Surrogate-model predictions

formula, theory, work of separation [J/m²]
film of Ti2GaN(0001) on copper dialuminide (101), ML-estimated r2SCAN+rVV10, 3.9